Surrogate-model predictions:

With ML-r2SCAN+rVV10, we obtain for the (061) surface of Ni3HfO5 (space group Cmcm) an ionization energy of 5.10 eV.
Calculations on β-Al1.5In0.5O3/β-Al0.25In0.25Ga1.5O3 on β-Al0.5Ga1.5O3(−201) with an ML model of a dielectric-dependent hybrid+SOC (remark: this method failed a lab check) yield a hole barrier from the first layer into the second of -0.15 eV.
With ML-r2SCAN+rVV10, we obtain for TmCuP2Se6 (space group P-31c) (remark: without LO-TO splitting) a highest zone-center phonon of 464 cm⁻¹.
With ML-r2SCAN+U, we obtain for LiMnP2O7 (space group Cmmm) a formation energy of -2.42 eV per atom.
With ML-HSE06+SOC, we obtain for GaAs0.75P0.25/AlAs0.1875P0.8125 on GaAs(001) (remark: this method failed a lab check) an electron barrier from the first layer into the second of -0.40 eV.
Calculations on melt-quenched amorphous aluminum magnesium oxynitride (Al0.92Mg0.08O1.136N0.216) with ML-r2SCAN with HSE06's shift (remark: a learned potential made the glass; this method failed a lab check) yield a predicted Tauc gap of 4.76 eV.
Calculations on amorphous Zr51Nb35Al14 oxide with ML-r2SCAN+rVV10 (remark: a learned potential made the glass) yield a formation energy of -3.29 eV/atom.
With ML-r2SCAN, we obtain for the (001) surface of Mg3CdGa8O16 (space group P-4m2) a surface energy of 1.34 J/m².
With ML-r2SCAN, we obtain for Ac2NiSi (space group Amm2) a phonon-limited resistivity at 300 K of 109 μΩ cm.
With ML-r2SCAN+rVV10 with HSE06 band edges, we obtain for monolayer MoTe2 in contact with PdBi2 (remark: this method failed a lab check) an electron barrier of 0.37 eV.
Calculations on RuOS (space group P1) with ML-r2SCAN yield a shear modulus of 106 GPa.
Calculations on Ba3Ge2B6O16 (space group P-1) with ML-HSE06 yield an electronic permittivity of 2.85.
With ML-r2SCAN, we obtain for AgMn2GaS4 (space group C2) a shear modulus of 18.0 GPa.
With ML-r2SCAN+rVV10 with HSE06 band edges, we obtain for a S self-interstitial (S_i) in RbCrP2SeS6 (space group P2_1/c) (remark: further charges may be stable) a transition level above valence band (+1/0) of 0.56 eV.
With ML-r2SCAN, we obtain for a-Fe0.54Co0.18B0.15Ca0.13 (remark: a learned potential made the glass; the modulus is about 15% above a fully relaxed glass's) a Young's modulus of 102 GPa.
Calculations on Al2W3N6 (space group Cmcm) with ML-r2SCAN yield an electronic permittivity of 11.3.